Neural-network predictions for materials that may not exist.

Task: estimate the ML-r2SCAN result for the Zr2Pd/CdTe(001) metal-semiconductor junction.
Answer: interface energy 0.10 J/m²

Task: estimate the ML-r2SCAN result for La2Sn5 on CdS(000-1).
Answer: interface energy -0.95 J/m²